Estimates, from a fitted model

Columns: ML-estimated melting point [K]; ML-estimated bulk modulus [GPa]; ML-estimated Debye temperature [K]; ML-estimated formation enthalpy per atom [eV per atom]
AgSbO2 (Fm-3m), 956 44.5 207 -0.99
calcium strontium fluoride Ca<sub>0.3</sub>Sr<sub>0.7</sub>F<sub>2</sub>, 1590 72 401 -4.22
Al2Si2O7, 1817 163 805 -3.27
zinc(II) nitrate (Zn(NO<sub>3</sub>)<sub>2</sub>), 555 27.1 280 -0.63
ZrMn, 1636 112 334 -0.22
SnCl4, 290 8.1 135 -1.07
SrAl<sub>3</sub> intermetallic, 1275 52 357 -0.26
ferric iodide (FeI<sub>3</sub>), 619 12.8 120 -0.30
AuIn<sub>3</sub> intermetallic, 538 60 149 -0.15
GeCu<sub>2</sub>, 939 122 317 -0.03
terbium(III) selenide (Tb<sub>2</sub>Se<sub>3</sub>), 1941 75 239 -2.11
CuO<sub>0.41</sub>Se<sub>0.59</sub>, 970 63 214 -0.38
Rb3CeI6, 875 11.2 108 -1.72
LiBiP<sub>2</sub>Se<sub>6</sub>, 868 29.4 181 -0.39
CuBi<sub>3</sub> intermetallic, 541 39.5 119 0.05
NbAu, 1909 186 283 -0.16
rubidium strontium bromide RbSr<sub>2</sub>Br<sub>5</sub>, 953 17.9 149 -2.36
Cu$_{10}$NdTe$_{2}$ (I4/mmm), 1313 98 264 -0.20
TiSiPd, 1928 175 477 -0.86
rubidium gallium bromide RbGaBr<sub>4</sub>, 583 10.9 124 -1.45
Ho<sub>26</sub>Al<sub>9</sub>Ru<sub>8</sub> intermetallic, 1284 75 227 -0.48
rubidium erbium iodide RbErI<sub>4</sub>, 915 11.6 106 -1.62
Ca0.7Ba0.3F2, 1503 69 403 -4.23
dibromine oxide (Br<sub>2</sub>O), 321 11.0 137 -0.01
CaZn intermetallic, 930 34.1 263 -0.24
hexagonal Zr<sub>2</sub>Sr intermetallic (P6<sub>3</sub>/mmc, #194), 1360 43.0 210 0.04
DyTiPt<sub>11</sub> intermetallic, 1946 229 248 -0.50
Mg<sub>2</sub>Zr intermetallic, 1223 61 351 -0.08
strontium copper oxide Sr<sub>3</sub>Cu<sub>2</sub>O<sub>5</sub>, 1769 111 438 -2.20
Pr2NbCo4Ge5, 1614 122 368 -0.60
barium bromochloride (BaBrCl), 1115 31.6 197 -2.83
arsenic pentachloride (AsCl<sub>5</sub>), 248 7.6 149 -0.59